ordered Cs0.5K1.5CdGeSe4 [P-1, #2] by ML-r²SCAN+rVV10 -> estimated band gap 2.12 eV
ZrMg2GeSi2O10 [P-1, #2] by ML-PBE0 -> static dielectric constant 13.3
Ba3RhC3N3(10-10) slab [P63/m, #176], from the bulk band edges by ML-hybrid DFT (HSE06) -> ionization energy 2.01 eV
I4/mmm La2O2Te(103) on P63mc CdS(10-10) by ML-r²SCAN+rVV10 with HSE06 band edges -> valence offset (film less substrate) 1.11 eV
K0.5Ag0.5NbO3/Ba0.5Sr0.5Hf0.5Ge0.5O3 on Ba0.5Ca0.5Sn0.75Ti0.25O3(001) by an ML model of a dielectric-dependent hybrid+SOC (remark: this method failed a lab check) -> hole barrier from the first layer into the second 0.65 eV
KLiSe [P4/nmm] by ML-r²SCAN+rVV10 -> shear modulus 17.2 GPa
non-crystalline Ti–Si–O–N (27 at.% Ti, 8.5 at.% Si, 51.6 at.% O and 12.9 at.% N) by ML-DFT (r2SCAN) (remark: a learned potential made the glass) -> formation energy -2.47 eV/atom
CuZn(110) on TiO2-ended BaTiO3(001) (cubic perovskite structure) by ML-r²SCAN+rVV10 (remark: this method failed a lab check) -> work of separation 1.09 J/m²
Ta3SiTe6 [Pnma] by ML-r²SCAN+rVV10 -> shear modulus 25.9 GPa
In0.5625Al0.1875Ga0.25P/GaAs heterostructure, coherently strained to (110)-oriented Ge0.875Sn0.125 by ML-HSE06+SOC (remark: this method failed a lab check) -> hole barrier from the first layer into the second -0.59 eV
CaO2H2(0001)/tetragonal AgInO2(110), fit 3 by ML-r²SCAN+rVV10 with HSE06 band edges -> valence offset (film less substrate) -1.74 eV
CsSb2N4 [P-1, #2] by ML-r²SCAN+rVV10 -> formation energy -0.04 eV/atom
monolayer MoSe2 on 1T-TaS2 by ML-r²SCAN+rVV10 with HSE06 band edges (remark: this method failed a lab check) -> electron barrier 1.27 eV
MgSrSi(001) slab [Pnma, #62], from the bulk band edges by ML-hybrid DFT (HSE06) -> ionization energy 2.17 eV
Cu6As4Pd9N8 [P1] by ML-r²SCAN+rVV10 -> estimated band gap 0.00 eV
non-crystalline GeAsTeS (atomic ratio Ge:As:Te:S = 9:17:61:13) by ML-r²SCAN+rVV10 (remark: a learned potential made the glass) -> formation energy 0.05 eV/atom